Surrogate-model predictions

With ML-estimated r²SCAN, we obtain for migration of the Mn interstitial in anatase TiO2 [I41/amd, #141] (q=+4) a migration barrier of 1.19 eV.